Estimates, from a fitted model

# ML-estimated elastic constant C11 [GPa]; ML-estimated coefficient of linear thermal expansion [10⁻⁶/K]
NiRb$_2$SiZr | 55, 23.6
Ag$_2$Mg | 90, 23.2
Fe$_{1.32}$Ge$_{1.68}$O$_4$ | 170, 8.7
K$_7$Zn$_3$Cl$_{13}$ | 33, 34.1
Mn$_4$Ge$_7$ | 160, 18.1
SiW$_3$ | 547, 5.6
LiClO$_3$ | 52, 44.1
Ca$_5$Sb$_3$O$_{12}$F | 170, 12.0